Estimated by a model fitted to DFT

ML-estimated r²SCAN+rVV10 gives Pmmn CuTe(001)/I4/m Ti5Se4(100) a work of separation of 0.3 J/m². ML-estimated r²SCAN+rVV10 gives P6_3/mmc Ti2GaC(10-10)/Pnma PtSi(101) a work of separation of 2.1 J/m².